two-layer CdBr(OH) was studied in ML-r2SCAN+rVV10 (remark: this method failed a lab check), where its work of separation equals 0.279 J/m².

Within ML-r2SCAN+rVV10, two-layer NiS (remark: this method failed a lab check) is found to have a work of separation of 0.454 J/m².

Within ML-r2SCAN+rVV10, two-layer NbTe2 (remark: this method failed a lab check) is found to have a work of separation of 0.452 J/m².

two-layer SrBr2 was studied in ML-r2SCAN+rVV10 (remark: this method failed a lab check), where its work of separation equals 0.219 J/m².

two-layer YTe2Se was studied in ML-r2SCAN+rVV10 (remark: this method failed a lab check), where its work of separation equals 0.387 J/m².

two-layer NbS2Br2 was studied in ML-r2SCAN+rVV10 (remark: this method failed a lab check), where its work of separation equals 0.224 J/m².

two-layer ThS2 was studied in ML-r2SCAN+rVV10 (remark: this method failed a lab check), where its work of separation equals 0.353 J/m².

bilayer InO(OH) was studied in ML-r2SCAN+rVV10 (remark: this method failed a lab check), where its work of separation equals 0.686 J/m².

Within ML-r2SCAN+rVV10, bilayer Cd(OH)2 (remark: this method failed a lab check) is found to have a work of separation of 0.549 J/m².

two-layer Mo6CuTe6 was studied in ML-r2SCAN+rVV10 (remark: this method failed a lab check), where its work of separation equals 0.348 J/m².

Within ML-r2SCAN+rVV10, two-layer Nb3IrS8 (remark: this method failed a lab check) is found to have a work of separation of 0.354 J/m².

bilayer RuOCl2 was studied in ML-r2SCAN+rVV10 (remark: this method failed a lab check), where its work of separation equals 0.270 J/m².

two-layer PtI2 was studied in ML-r2SCAN+rVV10 (remark: this method failed a lab check), where its work of separation equals 0.313 J/m².

two-layer MnPS3 was studied in ML-r2SCAN+rVV10 (remark: this method failed a lab check), where its work of separation equals 0.247 J/m².

Within ML-r2SCAN+rVV10, two-layer Nb2CuSe4 (remark: this method failed a lab check) is found to have a work of separation of 0.402 J/m².

Within ML-r2SCAN+rVV10, two-layer CoS (remark: this method failed a lab check) is found to have a work of separation of 0.412 J/m².

two-layer RhSe was studied in ML-r2SCAN+rVV10 (remark: this method failed a lab check), where its work of separation equals 0.541 J/m².

Within ML-r2SCAN+rVV10, two-layer AlNH3F3 (remark: this method failed a lab check) is found to have a work of separation of 0.575 J/m².

Within ML-r2SCAN+rVV10, bilayer CaCl2(H2O)2 (remark: this method failed a lab check) is found to have a work of separation of 0.410 J/m².

two-layer AgAlP2S6 was studied in ML-r2SCAN+rVV10 (remark: this method failed a lab check), where its work of separation equals 0.250 J/m².

Within ML-r2SCAN+rVV10, two-layer Mg(OH)2 (remark: this method failed a lab check) is found to have a work of separation of 0.553 J/m².

two-layer BaBiSe2F was studied in ML-r2SCAN+rVV10 (remark: this method failed a lab check), where its work of separation equals 0.324 J/m².

two-layer ZrTiS4 was studied in ML-r2SCAN+rVV10 (remark: this method failed a lab check), where its work of separation equals 0.296 J/m².

two-layer TiSiTe was studied in ML-r2SCAN+rVV10 (remark: this method failed a lab check), where its work of separation equals 0.459 J/m².